Compound & Symmetry & System & Method & Remark & Result \\
\hline
KNiSbO$_4$ & Cm & - & ML-HSE06 & - & electronic dielectric constant 3.22 \\
P$_4$Se$_5$O$_5$ (221) surface & Cmmm & - & ML-r2SCAN & - & E$_{surf}$ 0.08 J/m^2 \\
F-43m ZnSe(110) on F-43m InSb(100) & - & - & ML-r2SCAN+rVV10 & this method failed a lab check & work per unit area to separate the interface into two free surfaces 0.38 J/m^2 \\
Ga & Fm-3m & dilute S solute & ML-r2SCAN & - & heat of solution ΔH$_{sol}$ from the pure element 0.56 eV \\
Ta2AlC on AlN(000-1) & - & - & ML-r2SCAN with HSE06 band edges & this method failed a lab check & E$_c$ − E$_F$ at the interface 2.69 eV \\
GaAl$_3$O$_6$ (gallium aluminum oxide) & P$\bar{1}$ & Ge substituting for Ga & ML-DD-RSH-CAM & further charges may be stable & donor level (+1/0) above E$_v$ 6.66 eV \\
InGaAs$_2$(001)–MoPt$_2$Si$_3$ interface & - & - & ML-r2SCAN with HSE06 band edges & this method failed a lab check & E$_c$ − E$_F$ at the interface 0.00 eV \\
RbCuSe4 & P212121 & - & ML-r2SCAN & - & effective mass of a hole (m*$_h$) 3.12 mₑ \\
Sc4AsS3 & C2/m & - & ML-r2SCAN & - & ρ(300 K) 26.2 μΩ·cm \\
Zr$_2$Ni$_3$CuGa$_2$ intermetallic & P3m1 & - & ML-r2SCAN & - & intraband plasma frequency 3.62 eV \\
SrCa$_2$PbSe$_4$ (strontium calcium lead selenide) & P2/m & - & ML-r2SCAN and r2SCAN+rVV10 & - & electronic dielectric constant 6.19 \\
a-Al$_2$O$_3$/Y$_3$Ga interface, with 2 interfacial O atoms per nm² & - & - & ML-r2SCAN & a learned potential made the glass & unrelaxed work of adhesion 3.68 J/m^2 \\
amorphous Sm0.8Hf0.2O1.6 on monolayer MoS2 & - & - & ML-r2SCAN with hybrid band edges & a learned potential made the glass; this method failed a lab check; 4f levels left out & barrier height for electrons going from MoS$_2$ to Sm$_{0.8}$Hf$_{0.2}$O$_{1.6}$ 3.32 eV \\
MgSc$_3$Fe$_3$Au$_4$ intermetallic & P$\bar{3}$1m & - & ML-r2SCAN & - & ρ(300 K) 41.9 μΩ·cm \\
LiNbO$_2$(0001)/CuInSe$_2$(101) heterostructure, fit 2 & - & - & ML-r2SCAN+rVV10 with HSE06 band edges & - & barrier height for holes going from LiNbO$_2$ to CuInSe$_2$ 0.71 eV \\
Ti$_2$SnO$_5$ (titanium tin oxide) & Pnma & (210) facet & ML-r2SCAN & - & E$_{surf}$ 0.57 J/m^2 \\
junction between NaSbO$_3$ and NaTaO$_3$, pseudomorphic on PbGeO$_3$(001) & - & - & an ML model of a dielectric-dependent hybrid with spin–orbit coupling & this method failed a lab check & barrier height for electrons going from NaSbO$_3$ to NaTaO$_3$ 1.27 eV \\
Mo3Os on GaN(0001) & - & - & ML-r2SCAN with HSE06 band edges & this method failed a lab check & E$_c$ − E$_F$ at the interface 0.97 eV \\
Au$_2$SiO$_3$ & C2/c & - & ML-HSE06 & - & electronic dielectric constant 4.41 \\
Mn$_2$HfO$_6$ (manganese hafnium oxide) & P$\bar{3}$1m & - & ML-r2SCAN+U & - & rigidity modulus 129 GPa \\
CaSn0.5Ti0.5O3/NaSbO3 on SrTiO3(001) & - & - & an ML model of a dielectric-dependent hybrid with spin–orbit coupling & this method failed a lab check & barrier height for holes going from CaSn$_{0.5}$Ti$_{0.5}$O$_3$ to NaSbO$_3$ 0.44 eV \\
CsGaS$_3$ (cesium gallium sulfide) & C2 & - & ML-HSE06 & - & estimated band-gap energy 3.59 eV \\
Ba$_3$Pt$_2$Zn intermetallic & Pnma & - & ML-r2SCAN & - & incompressibility 31.5 GPa \\
β-Ga$_2$O$_3$(010)–Nb$_5$Sb$_4$ interface & - & - & ML-r2SCAN with HSE06 band edges & this method failed a lab check & E$_c$ − E$_F$ at the interface 0.47 eV \\